Estimates, from a fitted model

# ML-estimated low-frequency dielectric constant; ML-estimated Debye temperature [K]; ML-estimated formation enthalpy [eV/atom]; ML-estimated energy gap [electron volts]
Sr2CuGe2O7 is 8.8 382 -2.3 2.98
Sr3Rb2S4O16 is 8.2 319 -2.4 7.55
NaSn2BiO6 is 27.5 445 -1.8 3.15
V3TeO6 is 14.7 345 -2.2 1.32
SiSc4S8 is 14.6 387 -1.9 2.20
orthorhombic SrBrCl [Pnma, #62] is 8.5 213 -2.7 6.67
K2MgS4Zr [Fm-3m] is 14.3 315 -1.7 2.89
ordered W0.5Mo0.5O3 is 46.3 367 -2.1 2.62
NiMgO2 is 9.9 735 -2.2 4.09
Eu0.4Tb0.6CrO3 is 18.2 505 -3.1 1.96
CuCa2Si2O7 is 9.4 483 -2.9 3.48
Ca4Mg2Ge3 is 25.9 374 -0.65 0.70
trigonal V2Ta2Ca5O15 [P-3m1, #164] is 16.6 431 -3.2 3.33
ScGdSe3 is 22.0 246 -2.0 1.24
SnTe2O6 is 11.9 249 -1.4 4.10
HoSiSe is 16.2 299 -1.4 0.87
MnSe0.9O0.1 is 11.2 225 -0.9 2.67
NdTaTi0.9Te0.1O6 is 43.9 430 -3.3 3.50
Ti0.2425V0.0075Zr0.25Hf0.25Sn0.25O2 is 27.9 489 -3.2 3.60
Y2Zr2O5S2 is 20.2 464 -3.5 3.25
NbTiErO6 is 25.5 481 -3.4 3.64
Sm2NiO4 [I4/mmm] is 25.5 390 -3.0 3.23
AlK3P2O8 is 7.0 433 -2.8 7.28
Zn4Si2Ta2O13 is 12.6 426 -2.6 4.64